formula  space group  system  method  remark  result
MoSn4BaO8  Pnma  -  ML-DFT (r2SCAN)  -  shear modulus 18.4 GPa
Mo5B12(100)  C2/m  -  ML-DFT (r2SCAN)  -  work function 5.17 eV
Au6NbTi10Se9S11  Cccm  -  ML-DFT (r2SCAN)  -  bulk modulus 77 GPa
amorphous La54Si46 oxide  -  -  ML-r2SCAN with HSE06's shift  a learned potential made the glass; this method failed a lab check  predicted Tauc gap 6.12 eV
Sr2BN2F  Pnma  Li on Sr's site  ML-r2SCAN with HSE06 band edges  further charges may be stable  transition level above valence band (0/-1) 0.79 eV
amorphous Ge36Si15Sb6S43  -  -  ML-r2SCAN+D3  a learned potential made the glass  formation energy -0.24 eV/atom
Zn(0001)/ML InSe  -  -  ML-r2SCAN+rVV10 with HSE06 band edges  this method failed a lab check  electron barrier 0.21 eV
CoSi2(111) (Fm-3m) on NaHF2(01-12) (R-3m)  -  -  ML-r2SCAN+rVV10 with HSE06 band edges  this method failed a lab check  electron barrier 3.50 eV
LiErBaS3  Cmcm  one barium and one erbium atom with their lattice sites swapped, charge: 0  ML-DFT (r2SCAN)  -  energy to exchange two nearby atoms 2.73 eV
Be2CdCaF8  I-4  -  ML-DFT (r2SCAN)  -  formation energy -3.46 eV per atom
MoHf3S8  P-6m2  one molybdenum and one hafnium atom with their lattice sites swapped, charge: 0  ML-r2SCAN+rVV10  -  energy to exchange two nearby atoms 1.39 eV
amorphous Ge24As76  -  -  ML-r2SCAN with HSE06's shift  a learned potential made the glass; this method failed a lab check  predicted Tauc gap 0.82 eV
HfN(100)/ML MoSi2N4  -  -  ML-r2SCAN+rVV10 with HSE06 band edges  this method failed a lab check  electron barrier -0.15 eV
Zn3Mg  P3m1  -  ML-DFT (r2SCAN)  -  predicted band gap 0.00 eV
MgRh/O-terminated diamond(001) metal-semiconductor junction  -  -  ML-r2SCAN with HSE06 band edges  this method failed a lab check  electron barrier 4.01 eV
Mn2Ti4Sc  I4/mmm  neutral vacant Ti site, in the titanium-rich limit  ML-DFT (r2SCAN)  -  formation energy 1.83 eV
PtPd4NiIn4Y2  Cmce  -  ML-DFT (r2SCAN)  -  shear modulus 30.9 GPa
MgAg2SiS4  I-42m  -  ML-r2SCAN+rVV10  -  formation energy -0.76 eV per atom
non-crystalline (MgO)0.524(SiO2)0.429(Ta2O5)0.047  -  -  ML-hybrid DFT (HSE06)  a learned potential made the glass  predicted gap with tail states 5.35 eV
CaMn3Br8  R-3m  -  ML-r2SCAN+U+rVV10  -  hole mass 2.45 m_e
stannite-type AZTS  -  Sb-on-Sn substitution  ML-hybrid DFT (HSE06)  further charges may be stable  transition level above valence band (+1/0) 0.88 eV
MgCdTe2  P3m1  Ni on Mg's site, in the growth that favours it most  ML-r2SCAN+rVV10 with HSE06 band edges  further charges may be stable  formation energy with Fermi level in mid gap 0.98 eV
CsSbP2Se6  P2_1  -  ML-r2SCAN+rVV10  -  hole mass 2.23 m_e
Cu(110) (Fm-3m) on PbS(100) (Fm-3m)  -  -  ML-r2SCAN+rVV10 with HSE06 band edges  this method failed a lab check  electron barrier -0.21 eV